Estimated by a model fitted to DFT

1. La₂BiO₂(101) [I4/mmm]/ScSi(001) [Cmcm] junction: ML-r2SCAN+rVV10 work of separation (WoS) 1.4 J/m²
2. Ir(001) on TiSi(001) (FeB structure): ML-r2SCAN+rVV10 (remark: this method has passed no lab check, and failed one on pairs that react) interfacial cleavage energy 4.9 J/m²